{"compound": "GaSc3O6", "space_group": "Ia-3", "method": "ML-r²SCAN", "static permittivity": 17.3}
{"compound": "K2InPuO6", "space_group": "Fm-3m", "method": "ML-r²SCAN", "static permittivity": 16.1}
{"compound": "RuFeLaSrO6", "space_group": "Pc", "method": "ML-r²SCAN+U and HSE06", "static permittivity": 29.0}
{"compound": "ordered Mg0.8Cd0.2Se", "space_group": "R3m", "method": "ML-r²SCAN and r²SCAN+rVV10", "static permittivity": 7.2}